Estimates, from a fitted model

# ML-estimated band gap [eV]; ML-estimated formation enthalpy per atom [eV/atom]; ML-estimated melting point [K]; ML-estimated atomic volume [Å³]; ML-estimated bulk modulus [GPa]
As1.31Cd3P0.69, 0.19 -0.17 1034 25 58
ErZr3AgTe2Se6, 0.68 -1.35 1542 26 51
F2, 6.1 -0.22 78.0 15.2 4.01
Si0.92C0.08Bi12O20, 3.2 -1.44 1171 15.6 69
CdHg3C6Te6N6F2 [R3c, No. 161], 2.6 0.08 587 24 15.0
Sb7O5F11, 4.3 -2.07 665 16.9 24.4
RbLuZn2Cl2O3, 5.3 -2.40 1310 21 35.9
Cd0.5In2.25Ag0.25S0.03Te3.97, 0.75 -0.40 1008 34 28.4
Ca3V2(TeO4)4, 3.1 -2.12 1236 14.5 53
Bi2Te0.04Se2.96, 0.36 -0.28 981 28 40.4
MgCu3I8, 2.4 -0.51 682 33 20.3
Cu2Te0.85Se0.15, 1.0 -0.14 1263 18.3 74
Cs0.98Rb0.02YbZnS3, 2.7 -1.71 1495 26 32.0
Cd0.52S0.5Se0.5Zn0.48, 2.4 -0.84 1527 24 63
Zn3Al2Si5.64C0.36O18, 7.3 -2.88 1678 12.3 136
CuSb1.02As0.01Se1.66Te0.15S0.15, 1.0 -0.25 804 24 43.6
Cs3Pr3Sb4S16 [P-1, No. 2], 2.1 -1.13 1091 28 22.9
rubidium mercury fluoride (Rb10Hg3F16), 5.1 -2.49 872 21 30.2
Na2SrNb2O7, 3.4 -2.86 1640 13.1 101
In0.4AgW2Bi0.6O8, 3.0 -1.81 1210 13.2 99
NaAlBP2HO9, 7.8 -2.63 1109 10.1 69
strontium calcium tin oxide (SrCa3Sn2O6), 2.9 -2.64 1526 16.6 63
Na2Bi2MoSe6, 0.75 -0.64 972 26 33.1
Al0.1Be0.9Sb0.1Te0.9, 2.3 -0.45 1542 23 59
GaTa3N3Cl9, 2.8 -1.38 691 24 23.6
cesium sodium silver selenide (Cs2NaAg3Se5), 1.1 -0.68 853 29 21.0
CrO4Te, 2.5 -1.68 1519 11.7 116
Sr2As1.1Bi0.9S5, 1.7 -1.20 1186 26 38.2
Cs2HgPdF0.06Cl5.94, 2.2 -1.40 755 30 22.4
Ba0.26Sr0.74TiO3, 3.3 -3.46 2041 12.2 153
SiS1.91Se0.09 [P-3m1], 3.3 -0.83 1088 25 16.5
LaAgGeS4, 2.8 -1.17 1261 23 46.5